All results below come from a machine-learned surrogate that estimates what the named method would give; none is a calculation or measurement. Some random noise has been added.

The entry for a vacancy decorated with three Bi on adjacent substitutional sites in Si after capturing one Li atom in an interstitial position (remark: all defects neutral) records the ML-predicted HSE06 interstitial-to-cluster binding energy as about 0.7 eV.
In ML-predicted HSE06, the incremental binding energy (separate cluster and interstitial minus the combined complex, all neutral) associated with diamond-cubic Ge (#227) containing a single C interstitial attached to a vacancy with one B on neighbouring lattice sites is about 4.6 eV.
We consider a Pt–Hf defect pair (Ptᵢ–Hfᵢ) in zinc-blende Si₀.₅Ge₀.₅ (ordered mixed crystal), for which the ML-predicted HSE06 E_bind (neutral pair from neutral constituents, positive = bound) is 1.36 eV.
The binding energy Eb for neutral defects (energy released on pairing) for As on Ge's site next to Be on Ge's site in zinc-blende SiGe (F-43m, an ordered alloy), according to ML-predicted HSE06, is 1.6 eV.
For a single H interstitial added to the vacancy-centred Se2V cluster in silicon-I, ML-predicted HSE06 gives the incremental binding energy (separate cluster and interstitial minus the combined complex, all neutral) as 2.51 eV.
The ML-predicted HSE06 result for the pair binding energy (energy cost of separating the pair) for neutral defects of a substitutional Pd atom paired with a substitutional Au atom (Pd_Ge–Au_Ge) in diamond-cubic germanium is about 0.2 eV.
The predicted binding energy of the complex (positive means attraction) for neutral defects for La on Si's site next to interstitial H in zinc-blende SiGe (F-43m, an ordered alloy), using ML-predicted HSE06, is 2.2 eV.
